Crystal, Space group, Theory, Heat of formation [eV/atom]
SbAl2O2F5, "P-1, no. 2", ML-r2SCAN meta-GGA, -3.16
AlTe12PdRh2, "P3m1, no. 156", ML-r2SCAN+rVV10, -0.27